Estimates, from a fitted model

Columns: ML-estimated band gap [eV]; ML-estimated Debye characteristic temperature [K]; ML-estimated volume per atom [Å³]; ML-estimated Vickers hardness [GPa]
CsGeS4Tm: 3.2, 202, 27.1, 2.30
Ba1.84Pb0.16MnMoO6: 1.6, 388, 13.86, 6.8
Ba2Sm0.9Tb0.1InTe5: 1.3, 169, 35.8, 1.71
Sr3TiSn2O9: 3.7, 517, 12.74, 9.5
RhSi0.67Se1.33: 1.3, 352, 17.67, 8.8
AgMg2S4Sm: 2.3, 290, 21.1, 2.48
ordered Cd0.5Hg0.5F2: 4.9, 230, 13.54, 1.32
La2CoSe2O2: 1.5, 272, 19.27, 4.23
Cu1.68Ag0.32ZnSnS4: 1.5, 295, 20.4, 2.94
BrK0.06Tl0.94: 2.9, 119, 33.1, 0.160
Cs0.9Rb0.1H: 4.1, 138, 32.0, 0.87
Co0.92Sr0.08TiO3: 2.0, 593, 10.21, 9.2
Sr0.99Ba0.01ZnO5H6: 5.2, 359, 9.98, 2.09
Cs3PS11Ta2: 2.2, 164, 28.5, 1.37
AsHo2O7V: 2.9, 438, 12.32, 9.7
Ti1.9TlSi0.1AgO6: 2.5, 377, 11.90, 6.0
Ti2Sc2Te4.9O2.1: 0.14, 216, 22.5, 2.79
Ba3CdEuPS7: 2.4, 227, 26.4, 2.55
Ca2CdS3: 3.3, 313, 22.8, 2.18
CdAg2GeSe4: 1.4, 179, 25.8, 1.48
Al2La4O9: 5.8, 422, 15.75, 6.7
CsRe0.8Os1.2O6: 0.64, 252, 15.57, 6.6
Co0.9Mg0.1Sb2O6: 2.0, 530, 11.17, 9.2
Si0.93Sn0.07S2 (P42/mnm, tetragonal): 3.3, 258, 24.2, 2.29
Na2Rb6S16SiZn10: 3.5, 251, 23.8, 1.83
Mn0.44Sb0.56O2: 1.9, 469, 11.35, 8.5
GeN4Sr4: 1.6, 329, 18.53, 5.5
BaO6Rb2Se2: 4.9, 229, 19.24, 1.69
P2Se: 1.9, 209, 24.9, 2.01
Al2Bi3ITe7: 0.66, 150, 33.3, 0.90
SrFe0.5Nb0.5O3: 2.1, 480, 12.49, 8.2
Cu0.05Zr0.4P0.6Te3: 0.66, 154, 31.9, 1.55